Estimated by a model fitted to DFT

| Formula | Functional | Remark | Ideal work of separation (W_sep) [J m⁻²] |
|---|---|---|---|
| PdCu3(110) on top of CdCl2(0001) | surrogate r2SCAN+rVV10 | this method failed a lab check: work of separation | 0.5 |
| Hf2Si(101) on top of CuInSe2(101) | surrogate r2SCAN+rVV10 | this method failed a lab check: work of separation | 2.2 |
| Pm-3m LaMg(110) on Immm Nb3B4(001) | surrogate r2SCAN+rVV10 | - | 3.2 |
| NiSi2(111) on top of Ag3PS4(010) | surrogate r2SCAN+rVV10 | this method failed a lab check: work of separation | 1.2 |